Neural-network predictions for known or invented materials (not calculations)

ML-DFT (r2SCAN) predicts that Sr2Pd6GaSi (C222) has an interband part of Im ε(ω) at a photon energy of 2 eV of 17.5.
ML-DD-r2SCANH with spin-orbit coupling predicts that rubidium lithium lead oxide (RbLiPbO3) (No. 63) has an energy by which the lowest direct gap exceeds the band gap with the DD-r2SCANH functional of 0.043 eV.
ML-DFT (r2SCAN) predicts that TiGeSb (Pnma) has a Debye temperature from the mean phonon frequency of 320 K.
ML-DFT (r2SCAN) predicts that the Sr-Pt-Cd compound SrPtCd4 (No. 187) has a lowest plasmon energy ħω_pl of 9.0 eV.
ML-DFT (r2SCAN) gives Th2OAs2 (No. 14) (temperature: 300 K) an isochoric heat capacity Cv of 1.69 MJ/(m³ K).
ML-DFT (r2SCAN) gives the Lu-Zn compound Lu4Zn (No. 65) an imaginary part of the dielectric function at 633 nm of 16.7.
ML-DFT (r2SCAN) predicts that AuGeNbO5 (No. 14) has a vib. free energy (200 K) of 52.2 meV/atom.
ML-DFT (r2SCAN) predicts that Ga4Fe4Co4BiSb3 (F-43m) has a normalized volume derivative of the magnetic moment, (V/M)(dM/dV) of 1.42.
ML-r2SCAN shifted to the HSE06 gap gives CsNa2F3 (I4/mmm) a linear absorption coefficient (direct transitions, 589 nm) of 0.0 per μm.
ML-DFT (r2SCAN) gives strontium platinum cobalt antimonide (Sr2Pt4CoSb3) (No. 115) a wavelength at the reflectance minimum of 528 nm.
ML-r2SCAN + spin-orbit coupling gives AgBi8Sc7(BO3)16 (P1) a spin splitting of the valence band of 4.76 meV.
ML-DFT (r2SCAN) gives CuTi2B3P (No. 63) an ωp,max of 3.71 eV.
ML-DFT (r2SCAN) predicts that the Ba-Cu-Zn compound BaCu2Zn (No. 59) has an optical absorption per unit volume of a small spherical particle in water between 400 and 700 nm of 31.2 μm²/μm³.
ML-r2SCAN, against HSE06's band edges predicts that a H_i center in barium divanadate (No. 63) has an energy separation between the deepest defect level and the nearest band edge of 1.22 eV.
ML-r2SCAN+U predicts that radium copper cobalt fluoride (RaCuCo2F8) (No. 65) has a spacing of the two lowest conduction bands in the spin channel of the CBM of 2.90 eV.
ML-DFT (r2SCAN) gives CaLaAl9Si3O22 (P41) an effective mass of holes in the a–b plane of 10.4 m_0.